Rough figures, taken from calculations and perturbed at random.

The approximate r2SCAN (Ansatz, on VASP's structure, force limit: 0.01) value of the shift in the Schottky barrier for electrons for S_Si at the a-Ti<sub>0.50</sub>Si<sub>0.50</sub>/Si contact (sample 11, plane 2, site 3, neighbours: 3 Ti, 3 Si) is 0.0 eV.
Checked the approximate DFT-r2SCAN (0 1 0) in-plane migration barrier (upper bound) for Pd diffusing interstitially in ordered ferroelectric Hf<sub>0.5</sub>Zr<sub>0.5</sub>O<sub>2</sub> (Pc, q=+2) and got about 2.06 eV.
Evaluating the valence band discontinuity ΔE<sub>v</sub> (positive if higher in CaAl<sub>4</sub>O<sub>7</sub>) for a grossite CaAl<sub>4</sub>O<sub>7</sub>(100)/tetragonal MgF<sub>2</sub>(101) stack with approximate r2SCAN+rVV10 with HSE06 band edges gives about 2.3 eV.
Estimated conduction band discontinuity ΔE<sub>c</sub> (positive if higher in PtTeSe) for a vertical PtTeSe/MoSSe heterostructure of monolayers (approximate r2SCAN+rVV10 with HSE06 band edges): about -0.90 eV.
Q: What is the approximate r2SCAN+rVV10 work per unit area to separate the interface into two free surfaces for a tetragonal CdZnTe<sub>2</sub>(100) [zincblende (110)]/monoclinic SrAl<sub>4</sub>O<sub>7</sub>(001) junction? A: about 0.8 J/m^2.
When a Σ3(111) grain boundary in Mo with O in hole 1, in a 2-fold cell is treated with approximate LDA (VASP, on a learned potential's structure, mesh ang: 32), the E<sub>seg</sub> per defect is about -2.4 eV.
The metastable donor ionization energy (0/+) obtained with approximate DFT-HSE06 for Mg on Al's site next to N on O's site in rhombohedral LaAlO3 (R-3c) (remark: Mg_Al–N_O(+1) has rearranged away from the named sites; the host may rearrange around Mg_Al–N_O(+1); Mg_Al–N_O(0) is lower with its parts further apart) is about 3.9 eV.
The approximate DFT-r2SCAN result for the migration barrier within the (0 0 1) plane of Zr migration by the vacancy mechanism in YOF (R-3m, rhombohedral, on Y's site, paired with a vacancy of Y, charge -2) (remark: In r2SCAN the search met a form with two or more host atoms on other elements' sites, 3.0 eV under the path's top) is about 3.33 eV.
If you need the binding energy (E<sub>F</sub> = E<sub>v</sub> + E<sub>g</sub>/2, positive means attraction) for Ga on Zr's site next to Y on Zr's site in monoclinic ZrO2 (P21/c), approximate DFT-HSE06 gives about 0.3 eV.
With approximate r2SCAN+rVV10 with HSE06 band edges, the conduction band discontinuity ΔE<sub>c</sub> (positive if higher in YOBr) for a vertical YOBr/HfS<sub>2</sub> heterostructure of monolayers is 2.8 eV.
Approximate DFT-r2SCAN 3D migration energy E<sub>m</sub> (upper bound) for vanadium migration by the interstitial mechanism in ZnO (P63mc, wurtzite, charge +2, unpaired electrons: 3) (remark: In r2SCAN a form with the displaced host atom further from the guest, or the host further rearranged, lies up to 0.2 eV below the lowest compact form; At the lowest form or the saddle a carrier is only weakly bound, and spreads over much of the supercell): about 1.1 eV.
Within the approximate DFT-HSE06 approximation, the binding energy (p-type limit, E<sub>F</sub> = E<sub>v</sub>, positive means attraction) for a vacancy of S next to a vacancy of S in 2H-WS2 (P63/mmc) takes the value about 0.06 eV.
